Compound & Space group & Case & Functional & Remark & Result \\
\hline
tetragonal Pd4Ag & P-421c & - & ML-r²SCAN & - & predicted band gap 0.00 eV \\
orthorhombic RbLuBeS3 & Cmcm & - & ML-GGA-PBEsol & - & ΔH_f -1.62 eV atom⁻¹ \\
Sn/SiGe (75% Ge) heterojunction, coherently strained to (001)-oriented Si0.75Ge0.25 & - & - & ML-HSE06 + SOC & this method failed a lab check & electron barrier from Sn into Si0.25Ge0.75 0.05 eV \\
Mg3Au4Al & P3 & - & ML-r²SCAN & - & plasma energy ħω_p 5.50 eV \\
monoclinic CuZnSc2GaO6 & P2/m & (111) face, from the bulk band edges & ML-HSE & - & ionization potential (IP) 5.59 eV \\
MnAsO2At & P21/m & - & ML-r²SCAN & - & electron band mass 1.35 m_0 \\
Fm-3m ZrO2(110) on Pm-3m SrTiO3(100) & - & - & ML-r2SCAN+rVV10 with HSE06 band edges & - & hole barrier from ZrO2 into SrTiO3 -0.24 eV \\
orthorhombic CaGeN2 & Pna21 & V_N & ML-HSE & further charges may be stable & charge-state transition level (+/0) referenced to the VBM 2.50 eV \\
a-SiAlLaOx (Si:Al:La = 72:25:3) & - & - & ML-r²SCAN & a learned potential made the glass & predicted E_g including tail states 4.55 eV \\
interface between Ho and 4H-SiC(000-1) & - & - & ML-r2SCAN with HSE06 band edges & this method failed a lab check; 4f levels left out & n-type Schottky barrier 2.20 eV \\
orthorhombic Ba5Al2Sb6 & Pbam & (041) face & ML-RPBE & - & DFT (RPBE) adsorption energy for N* 0.17 eV \\
Pt(100)/YF3(010) interface & - & - & ML-r2SCAN+rVV10 & this method failed a lab check & work of separation (WoS) 0.49 J/m² \\
MgS0.25Se0.625Te0.125/InGaAs (93.75% In) heterojunction, coherently strained to (001)-oriented InP & - & - & ML-HSE06 + SOC & this method failed a lab check & hole barrier from MgS0.25Se0.625Te0.125 into In0.9375Ga0.0625As -1.47 eV \\
rhombohedral Rb2K2HgSb2 & R-3m & T = 300 K & ML-r2SCAN+rVV10 & - & phonon thermal conductivity of the isotopically pure crystal 0.79 W/(m·K) \\
AlBa on amorphous HfSiO4 & - & - & ML-r²SCAN & a learned potential made the glass & unrelaxed interfacial separation energy per unit area 2.01 J/m² \\
β-(Al0.125Ga0.875)2O3/β-Al1.25In0.25Ga0.5O3 heterojunction, coherently strained to (001)-oriented β-Al0.75Ga1.25O3 & - & - & an ML model of a dielectric-dependent hybrid + SOC & this method failed a lab check & hole barrier from β-Al0.25Ga1.75O3 into β-Al1.25In0.25Ga0.5O3 0.18 eV \\
1L MoS2/amorphous SiO1.71N0.19 interface & - & - & ML-r2SCAN with hybrid band edges & a learned potential made the glass; this method failed a lab check & ΔE_c (barrier for electrons) 3.05 eV \\
orthorhombic WMn2Zn3Au3 & Pmmn & (001) face & ML-RPBE & - & DFT (RPBE) adsorption energy for C* 3.52 eV \\
cubic Be23Fe4Cu3 & I-43m & - & ML-r²SCAN & - & G 123 GPa \\
1L Sb2Te3 supported on PdBi2 & - & - & ML-r2SCAN+rVV10 with HSE06 band edges & this method failed a lab check & n-type Schottky barrier -0.26 eV \\
Nb(110) on LaPO4(001) (monazite structure) & - & - & ML-r2SCAN+rVV10 & this method failed a lab check & interfacial cleavage energy 1.20 J/m² \\
orthorhombic NbZn3Fe2 & Imma & (130) face & ML-r²SCAN & - & γ_surf 1.83 J/m² \\
Mg3V2O8 & Cmce & neutral V vacancy, V-rich & ML-r²SCAN & - & formation energy E_f 13.24 eV \\
orthorhombic KAgBr2 & Cmcm & - & ML-r2SCAN and r2SCAN+rVV10 & - & electronic part of the relative permittivity (ε_el) 3.43 \\
monoclinic YScGe6N10 & C2 & (130) face & ML-r²SCAN & - & γ_surf 1.72 J/m² \\
Sr3Si2P4 & P21/c & (10-1) surface, from the bulk band edges & ML-HSE & - & ionization potential (IP) 4.14 eV \\
triclinic ordered W0.5Mo0.5S4 & P-1 & Nb_W & ML-r2SCAN with HSE06 band edges & further charges may be stable & charge-state transition level (0/−) referenced to the VBM 0.60 eV \\
PaFeAl2 & Cmcm & - & ML-r²SCAN & - & incompressibility 110 GPa \\
monoclinic Cs(BF4)2 & C2/m & (113) face, from the bulk band edges & ML-HSE & - & ionization potential (IP) 10.75 eV \\
ZrNi2Si2 on GaAs(110) & - & - & ML-r2SCAN with HSE06 band edges & this method failed a lab check & n-type Schottky barrier 0.59 eV \\
monoclinic Pd4AuSn & C2/m & - & ML-r²SCAN & - & G 38.7 GPa \\
a-As–Sb–Se (31 at.% As, 24 at.% Sb and 45 at.% Se) & - & - & ML-HSE & a learned potential made the glass & predicted electronic gap not counting tail states 1.80 eV \\